Formula & Space group & System & Functional & Result \\
\hline
junction between In0.25Ga0.75As0.1875Sb0.8125 and AlP0.0625Sb0.9375 grown on GaSb(001) & - & - & ML-HSE06 + spin-orbit coupling & predicted band gap of In0.25Ga0.75As0.1875Sb0.8125 0.321 eV \\
C5H3Ba2P2O5V & P-1, #2 & - & ML-r²SCAN+rVV10 & predicted direct band gap 1.61 eV \\
AsVO5 & P4/n, #85 & - & ML-r2SCAN meta-GGA & frequency of the strongest IR mode 788 cm-1 \\
MgZn3O4 & I-42m, #121 & neutral V_O center, O-rich conditions & ML-r2SCAN meta-GGA & change in total magnetic moment 0.00 Bohr magnetons \\
Au2CuPd & P4/nbm & - & ML-r2SCAN meta-GGA & smallest principal Drude plasma energy ħω_p 6.55 eV \\
Sr2Ca4P3N2 & Fd-3m, #227 & - & ML-r²SCAN+rVV10 & ρ_0 × λ 44.6 ×10⁻¹⁶ Ω m² \\
CaSr15Cu8O24 & C2, #5 & - & ML-r²SCAN+U & largest atomic magnetic moment 0.59 Bohr magnetons \\
TlCoSe2 & C2/m, #12 & 300 K & ML-r²SCAN+rVV10 & κ-weighted median phonon speed 1.61 km/s \\